Surrogate-model predictions

At the ML-predicted r²SCAN+rVV10 level, hexagonal Nb5N6(0001) on trigonal Ti6O(0001) shows a work of separation of 4.9 J/m².
At the ML-predicted r²SCAN+rVV10 level, orthorhombic ZrSi2(010) on orthorhombic GdGaO3(100) (remark: this method failed a lab check: work of separation) shows a work of separation of 1.9 J/m².
According to ML-predicted r²SCAN+rVV10, Pnma PtSi(100) on R-3m RbDyO2(10-14) (remark: this method failed a lab check: work of separation) has a work of separation of 1.6 J/m².
At the ML-predicted r²SCAN+rVV10 level, orthorhombic Ag3Sn(100) on tetragonal Ca4As2O(001) (remark: this method failed a lab check: work of separation) shows a work of separation of 0.9 J/m².
According to ML-predicted r²SCAN+rVV10, tetragonal CuGaSe2(110) on cubic CaF2(110) has a work of separation of 0.7 J/m².
At the ML-predicted r²SCAN+rVV10 level, F-43m AlAs(110) on P3121 Se(10-10) shows a work of separation of 0.5 J/m².
According to ML-predicted r²SCAN+rVV10, monoclinic Ba2Bi2O5(100) on orthorhombic GeSe(100) has a work of separation of 0.5 J/m².
According to ML-predicted r²SCAN+rVV10, hexagonal Zr(10-10) on hexagonal ZrTe(10-11) has a work of separation of 3 J/m².
According to ML-predicted r²SCAN+rVV10, cubic Nb3Sn(110) on orthorhombic Ca2GeO4(010) (remark: this method failed a lab check: work of separation) has a work of separation of 1.5 J/m².
At the ML-predicted r²SCAN+rVV10 level, hexagonal NbB2(10-11) on cubic Rh(110) shows a work of separation of 4.3 J/m².
At the ML-predicted r²SCAN+rVV10 level, cubic CoSi2(111) on cubic NbRh3(110) shows a work of separation of 4.3 J/m².
According to ML-predicted r²SCAN+rVV10, R-3m CdCN2(01-12) on F-43m TmNiSb(110) has a work of separation of 1.2 J/m².
According to ML-predicted r²SCAN+rVV10, hexagonal YB2(10-10) on monoclinic MoO2(010) has a work of separation of 3.4 J/m².
At the ML-predicted r²SCAN+rVV10 level, tetragonal Nb3Si2(100) on cubic PbTe(110) (remark: this method failed a lab check: work of separation) shows a work of separation of 2 J/m².
At the ML-predicted r²SCAN+rVV10 level, tetragonal TaRu(110) on hexagonal PdTe(10-10) shows a work of separation of 2.9 J/m².
According to ML-predicted r²SCAN+rVV10, hexagonal Ti3Se4(10-10) on tetragonal Bi2O2Se(103) (remark: this method failed a lab check: work of separation) has a work of separation of 1.4 J/m².
At the ML-predicted r²SCAN+rVV10 level, hexagonal ZrB2(10-11) on orthorhombic AuSn4(001) shows a work of separation of 1.6 J/m².
According to ML-predicted r²SCAN+rVV10, orthorhombic CoAsS(120) on rhombohedral SrCN2(11-20) has a work of separation of 0.7 J/m².
According to ML-predicted r²SCAN+rVV10, P21/c As2Se3(010) on I-42m Cu2CdGeTe4(110) has a work of separation of 0.4 J/m².
At the ML-predicted r²SCAN+rVV10 level, orthorhombic PtSi(011) on orthorhombic TaB(111) shows a work of separation of 3.5 J/m².
At the ML-predicted r²SCAN+rVV10 level, I4/mmm Y2BiO2(001) on Pnma Sb2S3(101) (remark: this method failed a lab check: work of separation) shows a work of separation of 2 J/m².
At the ML-predicted r²SCAN+rVV10 level, Pm-3m TmTl(111) on Pmc21 AlInN2(100) [wurtzite (11-20)] (remark: this method failed a lab check: work of separation) shows a work of separation of 2.5 J/m².
At the ML-predicted r²SCAN+rVV10 level, cubic Cu(111) on hexagonal PdTe(0001) shows a work of separation of 2.3 J/m².
According to ML-predicted r²SCAN+rVV10, cubic Al(111) on rhombohedral Ti5Al2C3(0001) has a work of separation of 3.7 J/m².
According to ML-predicted r²SCAN+rVV10, cubic CoSi2(111) on orthorhombic CuSe2(010) has a work of separation of 1.2 J/m².
According to ML-predicted r²SCAN+rVV10, orthorhombic Pd2B(010) on cubic Ge(110) (remark: this method failed a lab check: work of separation) has a work of separation of 2.4 J/m².
At the ML-predicted r²SCAN+rVV10 level, tetragonal TiH2(101) on monoclinic Ni3Sn4(100) shows a work of separation of 2.3 J/m².
At the ML-predicted r²SCAN+rVV10 level, orthorhombic Pd2B(010) on trigonal Co2AlSi2(0001) shows a work of separation of 2.6 J/m².
At the ML-predicted r²SCAN+rVV10 level, cubic AuZn(111) on cubic TiIr3(110) shows a work of separation of 4.1 J/m².
According to ML-predicted r²SCAN+rVV10, orthorhombic Ta3S2(010) on rhombohedral Cr2O3(01-12) (remark: this method failed a lab check: work of separation) has a work of separation of 0.5 J/m².
According to ML-predicted r²SCAN+rVV10, orthorhombic Pd7Se4(100) on tetragonal MnPd(101) has a work of separation of 2.8 J/m².
According to ML-predicted r²SCAN+rVV10, cubic TbN(100) on tetragonal Cu2CdSnS4(001) has a work of separation of 1 J/m².